Surrogate-model predictions

## alpha-quartz GeO₂, complex formed by Lu replacing Ge and N at an interstitial site
surrogate HSE06 hybrid DFT results
Eb (positive if bound) for Lu_Ge⁻ + Nᵢ⁺ → (Lu_Ge-Nᵢ)⁰: 1.63 eV

## ZnTe, migration of the Mo_Zn–V_Zn pair, q = -1
ML-predicted r2SCAN meta-GGA results
migration barrier: 1.57 eV

## bixbyite In₂O₃ in Ia3̄, complex formed by Zn replacing In and Be at an interstitial site
surrogate HSE06 hybrid DFT results
remark: shallow levels aren't counted
trap level Et − Ev (2+/+): 0.04 eV

## InGaZnO4 in P2/m, Ba on Ga's site next to Li on Zn's site, an ordered alloy
ML-predicted HSE06 hybrid DFT results
remark: shallow levels aren't counted
trap level Et − Ev (0/−): 1.23 eV

## θ-Al₂O₃ in C2/m, migration of the Se_O–V_O pair, q = 0
surrogate HSE06 hybrid DFT results
migration barrier: 4.38 eV

## GaP, complex formed by In replacing Ga and H at an interstitial site
ML-HSE06 hybrid DFT results
Eb (positive if bound) for In_Ga⁰ + Hᵢ⁻ → (In_Ga-Hᵢ)⁻: 0.09 eV

## 4H-SiC, complex formed by Bi replacing C and N at an interstitial site
estimated HSE06 hybrid DFT results
remark: shallow levels aren't counted
trap depth Ec − Et (2+/+): 2.45 eV

## rhombohedral perovskite LaAlO₃, complex formed by K replacing Al and H at an interstitial site
ML-estimated HSE06 hybrid DFT results
Eb (positive if bound) for neutral pair from neutral constituents: 4.76 eV

## zircon-type HfSiO₄, oxygen–silicon divacancy
ML-estimated HSE06 hybrid DFT results
Eb (positive if bound) for p-type limit, EF = Ev: 2.53 eV

## 2H-WSe₂ in P6₃/mmc, complex formed by Li replacing W and N replacing Se
ML-estimated HSE06 hybrid DFT results
Eb (positive if bound) for neutral pair from neutral constituents: 0.64 eV

## zinc-blende GaSb in F-43m, Sc on Ga's site next to interstitial Cl
ML-HSE06 hybrid DFT results
Eb (positive if bound) for Sc_Ga⁰ + Clᵢ⁺ → (Sc_Ga-Clᵢ)⁺: 0.3 eV

## beta-Ga₂O₃ in C2/m, complex formed by La replacing Ga and F at an interstitial site
estimated HSE06 hybrid DFT results
Eb (positive if bound) for La_Ga⁰ + Fᵢ⁻ → (La_Ga-Fᵢ)⁻: 0.74 eV